Output of a DFT surrogate.

Crystal, Symmetry, Theory, Im ε_inter at ħω = 5 eV
SrP3Zn2, P6/mmm, ML-r2SCAN, 10.6
Ba2La3Ir2, "C2/m, monoclinic", ML-r2SCAN, 5.19
LaPrNi2Sn2, P-3m1, ML-r2SCAN, 8.49
CuRuO4, "I4_1md, tetragonal", ML-r2SCAN, 4.22
Hf4GaAlN2, Pmmn, ML-r2SCAN, 7.42
Sc2RuZnC, P4/mmm, ML-r2SCAN, 7.30
Ti6AuAs, "Pm-3, cubic", ML-r2SCAN, 8.34
Ca3La21AlB7C21N3, "P3m1, trigonal", ML-r2SCAN, 6.37
Sc4CuAg3, "P4/mmm, tetragonal", ML-r2SCAN, 6.42
Pd6Zr2S, "P-62m, hexagonal", ML-r2SCAN, 9.2
Er3Ir4Sn4, "Immm, orthorhombic", ML-r2SCAN, 9.2
Sn2Au3Pd, "Immm, orthorhombic", ML-r2SCAN, 5.31
Mn8CuAg3Ge4Se16, P2/m, ML-r2SCAN+rVV10, 7.73
Ca7Hf2, "P-3m1, trigonal", ML-r2SCAN, 2.56
Ni8CoGa2, "C2/m, monoclinic", ML-r2SCAN, 6.81
CaIn3Ga18Ag2, P21, ML-r2SCAN, 2.78
VAu2Ga3, Pmc21, ML-r2SCAN, 8.21
Ag10Te2PtO, "P3m1, trigonal", ML-r2SCAN+rVV10, 6.32
SnPt3Si, "I4mm, tetragonal", ML-r2SCAN, 7.62
SrAu4SnSb2, "P4/mmm, tetragonal", ML-r2SCAN+rVV10, 5.21
Mn2Al3Zn2In4Ga4, P4/mmm, ML-r2SCAN, 3.72
Ca3PdCu8, "R3m, rhombohedral", ML-r2SCAN, 5.00
Sc3Pd2Ti2, Cmmm, ML-r2SCAN, 8.16
Ti2Pd3Co6, C2/m, ML-r2SCAN, 6.85
Sc3ZrP4, "Cmmm, orthorhombic", ML-r2SCAN, 9.3
Ca2InN, "P6_3/mmc, hexagonal", ML-r2SCAN, 4.01
CaMgMnIn3, "P4/mmm, tetragonal", ML-r2SCAN, 4.28
ZrMnB4, P6/mmm, ML-r2SCAN, 9.0
Y4Zn2InSc, R-3m, ML-r2SCAN, 5.46
Pd3RhB7, Cmcm, ML-r2SCAN, 8.46
Lu3ZrGe6Pd3, "P4/mbm, tetragonal", ML-r2SCAN, 9.0
Ca8Zr2TaTi, I4/mcm, ML-r2SCAN, 3.03